## LaScO₃/PbSnO₃, (001) orientation, at the in-plane lattice constant of KTa₀.₇₅Nb₀.₂₅O₃
an ML model of a dielectric-dependent hybrid + spin-orbit coupling results
remark: this method failed a lab check
valence band offset of LaScO₃ with respect to PbSnO₃: -0.5 eV

## amorphous La₀.₆₄Si₀.₃₁Al₀.₀₅O₁.₁₈₃N₀.₃₁₅
ML-r2SCAN+rVV10 results
remark: a learned potential made the glass
density: 5.4 g/cc

## Zn5Co5AgAu2 (Cmmm)
ML-DFT-r2SCAN results
room-temperature resistivity: 10 uOhm cm

## amorphous Si₀.₅₈Al₀.₃₂B₀.₁O₁.₄₈₆N₀.₂₀₃
ML-r2SCAN+rVV10 results
remark: a learned potential made the glass
density: 2.5 g/cc

## SrLaScSe4 (P2/m)
ML-r2SCAN+rVV10 results
G-modulus: 27 GPa

## amorphous Si₀.₇₅Y₀.₂Ca₀.₀₅O₀.₆₀₂N₀.₈₃₂
ML-r2SCAN+rVV10 results
remark: a learned potential made the glass
Young modulus: 148 GPa

## PbS(100)/SbI₃(0001) interface
ML-r2SCAN+rVV10 with HSE06 band edges results
valence band offset of PbS with respect to SbI₃: 1.9 eV

## monolayer ZrS3 on Sb(0001)
ML-r2SCAN+rVV10 with HSE06 band edges results
remark: this method failed a lab check
n-SBH: 0.1 eV

## HfZrPt₄Zn₂ (No. 123)
ML-DFT-r2SCAN results
G-modulus: 55 GPa

## amorphous Fe oxynitride with 50% N
ML-r2SCAN+rVV10 results
remark: a learned potential made the glass
Young modulus: 118 GPa

## YSc2Zr2N5 (Pc)
ML-DFT-r2SCAN results
room-temperature resistivity: 19 uOhm cm

## Ca2RuSe4 (I4/mmm)
ML-DFT-r2SCAN results
formation energy: -1.2 eV per atom

## Mg₂MoO₄ (No. 15), oxygen vacancy (VO)
ML-r2SCAN with HSE06 band edges results
remark: further charges may be stable
E(+1/0) - E_VBM: 1.2 eV

## amorphous Si₀.₉₆Mg₀.₀₄O₁.₁₂₇N₀.₅₅₅
ML-DFT-r2SCAN results
remark: a learned potential made the glass
estimated Eg (with band tails): 3.7 eV

## Ta2Ni2Fe (P4/mbm)
ML-DFT-r2SCAN results
formation energy: -0.2 eV per atom

## NiB/CdZnTe₂(001) Schottky contact
ML-r2SCAN with HSE06 band edges results
remark: this method failed a lab check
n-SBH: 0.7 eV